Estimates for ideal, clean interfaces

| Formula | Theory | Remark | Work of separation per unit area [J m-2] |
|---|---|---|---|
| NbN(10-11) (P-6m2)/TiO2(101) (I41/amd) interface | ML-r²SCAN+rVV10 | this method failed a lab check: work of separation | 2.45 |
| Co(110) (Fm-3m)/BaCeO3(001) (Pnma) interface | ML-r²SCAN+rVV10 | this method failed a lab check: work of separation | 1.89 |
| PaAs2(001) (P4/nmm)/AgAuF4(100) (I4/mcm) interface | ML-r²SCAN+rVV10 | this method failed a lab check: work of separation | 2.88 |
| NdHg(111) (Pm-3m)/Nb3B4(001) (Immm) interface | ML-r²SCAN+rVV10 | - | 2.81 |
| Pm-3m YbHg(100) on P42/n Zr3Si(100) | ML-r²SCAN+rVV10 | - | 2.43 |
| Al2O3(100) (C2/m)/Ca3V2O8(201) (C2/m) interface | ML-r²SCAN+rVV10 | - | 0.75 |
| Pmn21 Cu2CdSiSe4(010) on Fm-3m SnTe(111) | ML-r²SCAN+rVV10 | - | 0.31 |
| LaNi2(100) (Fd-3m)/TmIn3(100) (Pm-3m) interface | ML-r²SCAN+rVV10 | - | 2.54 |